* monoclinic Tl₂Re₃S₆ [No. 15], Va_Re[0] center, Re-rich regime: ML-r²SCAN+rVV10 energy of formation 3.7 eV
* amorphous ZrO₂–MgO (58 mol% ZrO₂, 42 mol% MgO): ML-r²SCAN with HSE06's shift (remark: a learned potential made the glass; this method failed a lab check) predicted band gap energy by the Tauc method 5.3 eV
* Cu3Au(111) on LaGaO3(120) (orthorhombic perovskite structure): ML-r²SCAN+rVV10 (remark: this method failed a lab check) interface separation energy 1.0 J/m^2
* amorphous SiO2/HfO2 with an oxide layer of 75% Mo and 25% Mg: ML-r2SCAN (remark: a learned potential made the glass; this method failed a lab check; the HfO2 is largely crystalline) threshold voltage shift -0.25 V
* hexagonal Al₅Nb₃O₁₂ [No. 176]: ML-HSE06 predicted bandgap energy 2.3 eV
* 1L-SnS contacted by ZrC (100): ML-r²SCAN+rVV10 unrelaxed work of separation W_sep 0.9 J/m^2
* tetragonal ScIr₅Si [No. 123]: ML-r2SCAN formation enthalpy -0.6 eV/atom
* tetragonal WSi₂ (001) on tetragonal CrO₂ (100): ML-r²SCAN+rVV10 (remark: this method failed a lab check) work of separation per unit area 3.3 J/m^2